These calculated values have been blurred a little, so none is exact.

Q: What is the approximate PBE0 (0/2-) charge transition level above the VBM for a nearest-neighbor Al_Hf–Al_Hf pair in ordered Hf0.5Zr0.5O2 (Pc, compositionally ordered alloy) (remark: the host may rearrange around Al_Hf–Al_Hf(0))? A: 2.02 eV.
Density functional theory with approximate hybrid DFT (HSE06) puts the (2+/+) charge transition level above the VBM for Hf on Y's site next to a vacancy of Y in cubic Y2O3 (Ia-3) (remark: the host may rearrange around Hf_Y–v_Y(+2); the host may rearrange around Hf_Y–v_Y(+1)) at 1.08 eV.
For Sb for Si in plane 1 (site 2, with 2 Ni and 3 Si as neighbours) at a contact of amorphous Ni0.50Si0.50 on Si, sample 4, the electron barrier height shift at the approximate r2SCAN (VASP, relaxed) level of theory is about -0.23 eV.
For the (0/-) charge transition level below the CBM of a nearest-neighbor Al_Si–B_Si pair in 3C-CSi (F-43m), approximate hybrid DFT (HSE06) yields 1.88 eV.
In the case of a nearest-neighbor Ta_Hf–V_Hf pair in ordered Hf0.5Zr0.5O2 (Pc, compositionally ordered alloy) (remark: Ta_Hf–v_Hf(-4) may not be converged), the (3-/4-) charge transition level above the VBM from approximate hybrid DFT (HSE06) is 5.36 eV.
Modelling Cd in place of Ga or In at the interface of In0.5Ga0.5P on GaAs(001) (1.56×10¹⁴ per cm²) with approximate hybrid DFT (HSE06), one finds that the ΔE (substituting for Ga in bulk In0.5Ga0.5P, relative to the main interface site) is 0.22 eV.
Method: approximate hybrid DFT (HSE06); property: (6+/5+) charge transition level below the CBM; structure: S on O's site next to interstitial F in monoclinic HfO2 (P21/c) (remark: S_O–F_i(+6) can rearrange into a lower defect; S_O–F_i(+6) may not be converged; S_O–F_i(+5) can rearrange into a lower defect; the host may rearrange around S_O–F_i(+5); S_O–F_i(+5) may not be converged; S_O–F_i can rearrange into a lower defect); value: 5.5 eV.
With approximate HSE06 + SOC, the CBO (GaN − In0.125Ga0.875N) for the Ga0.875In0.125N/GaN heterojunction grown on GaN(10−10) is about 0.23 eV.
The value we adopt for the approximate r2SCAN+rVV10 with HSE06 band edges CBO (K3P − As2Te3) of P63/mmc K3P(10-10) on C2/m As2Te3(100) is 0.63 eV.
The approximate hybrid DFT (HSE06) functional places the ΔEm for migration in the (0 0 1) plane for In_i diffusion in tetragonal OSn (P4/nmm, q=+1) at 0.62 eV.
Approximate hybrid DFT (HSE06) puts the Eb for neutral defects (energy cost of separating the pair) for B on Ge's site next to C on Si's site in zinc-blende SiGe (F-43m, an ordered alloy) (remark: B_Ge–C_Si(-1) can rearrange into a lower defect; C_Si(0) can rearrange into a lower defect) at about -0.43 eV.
The energy change on moving the impurity from bulk silicon to the interface obtained with approximate DFT (r2SCAN) for an interstitial copper impurity at the film-substrate interface of Si0.5Ge0.5 on Si(001) (1.69 x 10^14 cm^-2) (remark: another sort of site lies lower; the alloy is an ordered stand-in) is 0.02 eV.
Turning to Ti on Ga's site next to a vacancy of Ga in beta-Ga2O3 (C2/m) (remark: v_Ga can rearrange into a lower defect), the approximate PBE0 Eb for (Ti_Ga–V_Ga)[0] formed from Ti_Ga[+] + V_Ga[-] (energy cost of separating the pair) amounts to 0.68 eV.
The table lists the approximate PBE0 (+/0) charge transition level above the VBM for V_O in corundum (Al2O3) as about 4.57 eV.
Within the approximate DFT (r2SCAN) approximation, the (2+/+) charge transition level above the VBM for Mn_i in Si-I takes the value 0.19 eV.
